Estimates for ideal, clean interfaces

Fd-3m YPt2(111) on Fm-3m Pt(100) by ML-r2SCAN+rVV10 => work of separation 4.93 J/m²
tetragonal PdHg(101)/fcc Rh(111) interface by ML-r2SCAN+rVV10 => work of separation 3.06 J/m²
hexagonal Nb3S4(10-10)/Td-WTe2(001) interface by ML-r2SCAN+rVV10 => work of separation 1.04 J/m²
Fm-3m PaN(111) on Pm-3m TbHg(100) by ML-r2SCAN+rVV10 => work of separation 2.99 J/m²
orthorhombic NiGe(101)/orthorhombic Zr3AlN(001) interface by ML-r2SCAN+rVV10 => work of separation 3.28 J/m²
Sc(0001) in contact with LiTaO3(10−10) (lithium niobate structure) by ML-r2SCAN+rVV10 (remark: this method failed a lab check: a work of adhesion's change between two substrates) => work of separation 2.29 J/m²
L21 Co2MnGe(100)/hexagonal Ho(10-10) interface by ML-r2SCAN+rVV10 => work of separation 3.82 J/m²
hexagonal Sr(0001)/cubic CaF2(111) interface by ML-r2SCAN+rVV10 (remark: this method failed a lab check: work of separation) => work of separation 0.36 J/m²